Estimates for ideal, clean interfaces

Task: estimate the surrogate r2SCAN+rVV10 result for hexagonal MoTe2(0001) covered by fcc Pd(110) (remark: this method failed a lab check: work of separation).
Answer: interfacial work of separation 1.6 J m-2

Task: estimate the surrogate r2SCAN+rVV10 result for cubic ZrRh3(110) covered by cubic Fe(100).
Answer: interfacial work of separation 4.4 J m-2

Task: estimate the surrogate r2SCAN+rVV10 result for orthorhombic TaVO5(101) covered by orthorhombic BaGeO3(001).
Answer: interfacial work of separation 0.6 J m-2

Q: What does surrogate r2SCAN+rVV10 give for hexagonal Pd2Si(10-10) covered by cubic TiN(100)?
A: The interfacial work of separation is 2 J m-2.

Task: estimate the surrogate r2SCAN+rVV10 result for P63/mmc Hf(10-11) on Cmcm InPO4(112) (remark: this method failed a lab check: work of separation).
Answer: interfacial work of separation 3 J m-2

Task: estimate the surrogate r2SCAN+rVV10 result for Pnma Pt3Ge2(100) on C2/c ZrMo2O8(20-1) (remark: this method failed a lab check: work of separation).
Answer: interfacial work of separation 0.9 J m-2

Q: What does surrogate r2SCAN+rVV10 give for rhombohedral KYS2(10-14) covered by fcc Rh(110) (remark: this method failed a lab check: work of separation)?
A: The interfacial work of separation is 1.5 J m-2.

Task: estimate the surrogate r2SCAN+rVV10 result for P6422 TaSi2(0001) on C2/m Pt3Si(110).
Answer: interfacial work of separation 4 J m-2

Q: What does surrogate r2SCAN+rVV10 give for Pm-3m Sr3SnO(100) on R-3c LaAlO3(01-12) (remark: this method failed a lab check: work of separation)?
A: The interfacial work of separation is 1.3 J m-2.

Q: What does surrogate r2SCAN+rVV10 give for orthorhombic CaZrO3(010) covered by tetragonal FePd(001) (remark: this method failed a lab check: work of separation)?
A: The interfacial work of separation is 2.2 J m-2.

Q: What does surrogate r2SCAN+rVV10 give for monoclinic ScTaO4(010) covered by cubic Ta3Al2C(100) (remark: this method failed a lab check: work of separation)?
A: The interfacial work of separation is 1.9 J m-2.

Task: estimate the surrogate r2SCAN+rVV10 result for rhombohedral RbTbSe2(11-20) covered by TiSi2-type RuAl2(101).
Answer: interfacial work of separation 1 J m-2

Q: What does surrogate r2SCAN+rVV10 give for C40 TaGe2(10-11) covered by rhombohedral Bi3Se4(0001)?
A: The interfacial work of separation is 1.1 J m-2.

Task: estimate the surrogate r2SCAN+rVV10 result for L12 VRh3(111) covered by orthorhombic Mo2C(010).
Answer: interfacial work of separation 4.9 J m-2

Task: estimate the surrogate r2SCAN+rVV10 result for Rh(001) on top of Ta-ended TaN(0001) (tungsten carbide type) (remark: this method has passed no lab check, and failed one on pairs that react).
Answer: interfacial work of separation 7 J m-2

Q: What does surrogate r2SCAN+rVV10 give for P4/mmm FePt(001) on P63mc ZnO(10-10) (remark: this method failed a lab check: work of separation)?
A: The interfacial work of separation is 2 J m-2.

Q: What does surrogate r2SCAN+rVV10 give for TiSi2-type RuAl2(111) covered by α-Pa(101) (remark: this method failed a lab check: work of separation)?
A: The interfacial work of separation is 3.1 J m-2.

Q: What does surrogate r2SCAN+rVV10 give for tetragonal BaNb7O9(001) covered by cubic ScAl3(100)?
A: The interfacial work of separation is 2.1 J m-2.

Q: What does surrogate r2SCAN+rVV10 give for hexagonal MoSe2(0001) covered by orthorhombic CrB(021) (remark: this method failed a lab check: work of separation)?
A: The interfacial work of separation is 1.7 J m-2.

Task: estimate the surrogate r2SCAN+rVV10 result for cubic CsBr(110) covered by cubic KCl(100).
Answer: interfacial work of separation 0.2 J m-2

Q: What does surrogate r2SCAN+rVV10 give for tetragonal TaAs(001) covered by cubic ScAl3(100)?
A: The interfacial work of separation is 3.8 J m-2.

Task: estimate the surrogate r2SCAN+rVV10 result for pyrochlore Ca2Ta2O7(100) covered by orthorhombic Y3TaO7(010).
Answer: interfacial work of separation 1.7 J m-2

Q: What does surrogate r2SCAN+rVV10 give for cubic PbSe(111) covered by cubic Cs2SnCl6(111)?
A: The interfacial work of separation is 0.2 J m-2.

Task: estimate the surrogate r2SCAN+rVV10 result for SiO2(101) (I-42d) covered by rhombohedral Bi4Se3(0001) (remark: this method failed a lab check: work of separation).
Answer: interfacial work of separation 1.1 J m-2

Q: What does surrogate r2SCAN+rVV10 give for trigonal Ge2As2Te5(0001) covered by tetragonal ZrO2(101)?
A: The interfacial work of separation is 0.3 J m-2.

Task: estimate the surrogate r2SCAN+rVV10 result for tetragonal NbPd3(001) covered by hexagonal CuS(0001).
Answer: interfacial work of separation 2.8 J m-2

Q: What does surrogate r2SCAN+rVV10 give for Re(0001) on top of Ti-ended 211 MAX-structured Ti2AlC(0001) (remark: this method has passed no lab check, and failed one on pairs that react)?
A: The interfacial work of separation is 5.3 J m-2.

Q: What does surrogate r2SCAN+rVV10 give for tetragonal CaHCl(001) covered by orthorhombic GeSe(001)?
A: The interfacial work of separation is 0.3 J m-2.

Q: What does surrogate r2SCAN+rVV10 give for Pm-3m LiTl(111) on I4/mcm CuAl2(110)?
A: The interfacial work of separation is 1.7 J m-2.

Task: estimate the surrogate r2SCAN+rVV10 result for tetragonal LaCuOSe(100) covered by orthorhombic VB(010) (remark: this method failed a lab check: work of separation).
Answer: interfacial work of separation 2.1 J m-2

Q: What does surrogate r2SCAN+rVV10 give for tetragonal Nb3Si2(110) covered by orthorhombic Pt2Ge3(100)?
A: The interfacial work of separation is 3.9 J m-2.

Q: What does surrogate r2SCAN+rVV10 give for tetragonal MnF2(100) covered by rhombohedral NaHoS2(10-14)?
A: The interfacial work of separation is 0.6 J m-2.